Estimates, from a fitted model

# ML-estimated melting point [K]; ML-estimated modulus of elasticity [gigapascals]; ML-estimated coefficient of thermal expansion [10⁻⁶ K⁻¹]
Na3Gd2Cl9: 844 28 25
FCl: 176 13 43
Zn(NO3)2: 555 30 26
Te2CoSb: 1037 90 13
Ti1.94Mn1.06: 1596 150 11
Zn2S: 1116 74 17
NbSe4Pd (No. 187): 1239 53 12
KNa2ScF6 (No. 225): 1139 57 24
Mg3PI6Cl3: 595 20 27
Y12GeO20: 2407 180 8
Rb9SrNd3HI19: 843 15 35
CrK(TaPt3)2: 1786 200 9
Lu7ScO12: 2609 200 7.9
TeH: 395 17 26
B3I10Cl: 365 12 33
GdScB: 1615 100 9
K3S3Sc: 1251 31 24
SiRh3: 1742 250 10
Sm2WO6: 2255 170 6.8
TmCr1.96Fe0.04: 1566 100 11
Cs2SeI6: 714 15 45
CeRe2: 2162 120 6.5
KDySe2: 1732 62 16
Na3PtBrO3: 1118 55 27